Estimated by a model fitted to DFT

Fe3Al(110)/NiB(010) was studied in ML-estimated r²SCAN+rVV10, where its interface separation energy equals 3.83 J m-2.
Within ML-estimated r²SCAN+rVV10, Pm-3m PdCu3(111) on Pm-3m YMg(100) is found to have an interface separation energy of 3.04 J m-2.
Within ML-estimated r²SCAN+rVV10, B13C2(01-12)/Bi2GeO5(100) (remark: this method failed a lab check: work of separation) is found to have an interface separation energy of 3.45 J m-2.
Fm-3m InTe(111) on F-43m SiC(110) was studied in ML-estimated r²SCAN+rVV10 (remark: this method failed a lab check: work of separation), where its interface separation energy equals 1.83 J m-2.
Within ML-estimated r²SCAN+rVV10, ZrCoBi(110)/ZnRh2O4(110) is found to have an interface separation energy of 3.47 J m-2.
Within ML-estimated r²SCAN+rVV10, P63/mmc Sr(0001) on Fm-3m InTe(100) is found to have an interface separation energy of 1.49 J m-2.
Within ML-estimated r²SCAN+rVV10, Mo3Te4(10-11)/PbTe(100) (remark: this method failed a lab check: work of separation) is found to have an interface separation energy of 0.4 J m-2.
Within ML-estimated r²SCAN+rVV10, I4/mcm Ta2B(001) on Fm-3m Mg2Sn(111) (remark: this method failed a lab check: work of separation) is found to have an interface separation energy of 1.81 J m-2.
Cu3Sn(001)/MgI2(0001) was studied in ML-estimated r²SCAN+rVV10 (remark: this method failed a lab check: work of separation), where its interface separation energy equals 0.23 J m-2.
Within ML-estimated r²SCAN+rVV10, Pm-3m YZn(111) on P42/mnm GeO2(101) (remark: this method failed a lab check: work of separation) is found to have an interface separation energy of 3.42 J m-2.
BAs(111)A/HfSe2(0001) was studied in ML-estimated r²SCAN+rVV10, where its interface separation energy equals 0.29 J m-2.
CuInS2(101)/ZnCN2(110) was studied in ML-estimated r²SCAN+rVV10, where its interface separation energy equals 0.94 J m-2.
Within ML-estimated r²SCAN+rVV10, Pd(110)/LaTe(100) is found to have an interface separation energy of 2.96 J m-2.
P63/mmc Nb2GaC(0001) on P63/mcm Nb5N6(0001) was studied in ML-estimated r²SCAN+rVV10, where its interface separation energy equals 2.63 J m-2.
Within ML-estimated r²SCAN+rVV10, RbTbSe2(10-14)/RbIO3(11-20) is found to have an interface separation energy of 0.48 J m-2.
Pbcn V2C(110) on P63/mmc MgMoN2(0001) was studied in ML-estimated r²SCAN+rVV10 (remark: this method failed a lab check: work of separation), where its interface separation energy equals 2.54 J m-2.
ZrSi2(021)/LaSeF(0001) was studied in ML-estimated r²SCAN+rVV10 (remark: this method failed a lab check: work of separation), where its interface separation energy equals 0.79 J m-2.
Cu(111)/V3Si(110) was studied in ML-estimated r²SCAN+rVV10, where its interface separation energy equals 3.95 J m-2.
Within ML-estimated r²SCAN+rVV10, Nb(110)/WC(11-20) is found to have an interface separation energy of 5.03 J m-2.
Within ML-estimated r²SCAN+rVV10, ZrAl3(001)/NiSi(111) is found to have an interface separation energy of 3.58 J m-2.
Within ML-estimated r²SCAN+rVV10, Fm-3m ScSe(100) on I4/mmm ZrAl3(001) is found to have an interface separation energy of 2.09 J m-2.
Within ML-estimated r²SCAN+rVV10, TbZn(110)/LuNbO4(010) (remark: this method failed a lab check: work of separation) is found to have an interface separation energy of 1.39 J m-2.
LiPb(11-20)/MgAl2Se4(0001) was studied in ML-estimated r²SCAN+rVV10 (remark: this method failed a lab check: work of separation), where its interface separation energy equals 0.31 J m-2.
Within ML-estimated r²SCAN+rVV10, HfGe2(021)/GaAs(110) (remark: this method failed a lab check: work of separation) is found to have an interface separation energy of 0.85 J m-2.
Fm-3m TiN(100) on Im-3m V(111) was studied in ML-estimated r²SCAN+rVV10, where its interface separation energy equals 3.82 J m-2.
Within ML-estimated r²SCAN+rVV10, Na2S(110)/cubic CsPbBr3(110) is found to have an interface separation energy of 0.47 J m-2.
P4/mmm MnPt(110) on Fm-3m LaMg3(110) was studied in ML-estimated r²SCAN+rVV10, where its interface separation energy equals 2.95 J m-2.
Within ML-estimated r²SCAN+rVV10, ScTe(10-13)/Li2S(111) (remark: this method failed a lab check: work of separation) is found to have an interface separation energy of 0.65 J m-2.
Within ML-estimated r²SCAN+rVV10, LaS(100)/Zr3Te(100) is found to have an interface separation energy of 1.73 J m-2.
Within ML-estimated r²SCAN+rVV10, PrB6(111)/Pd4Se(100) is found to have an interface separation energy of 3.08 J m-2.
Fd-3m SrPd2(111) on P42/mnm MgF2(101) was studied in ML-estimated r²SCAN+rVV10 (remark: this method failed a lab check: work of separation), where its interface separation energy equals 0.8 J m-2.
Pm-3m ThTe(100) on R-3m NaYS2(0001) was studied in ML-estimated r²SCAN+rVV10 (remark: this method failed a lab check: work of separation), where its interface separation energy equals 0.72 J m-2.